Rough figures, taken from calculations and perturbed at random

approximate HSE06 predicts that the Al_Zr-C_O pair in HfZrO4 (space group Pc) (an ordered alloy) has a neutral binding energy of 3.39 eV.
approximate HSE06 gives Mg at a site normally held by Ga adjacent to Be on the Ga sublattice in wurtzite GaN a pair binding energy (Be_Ga(0) + Mg_Ga(-1) → Be_Ga–Mg_Ga(-1)) of 0.02 eV.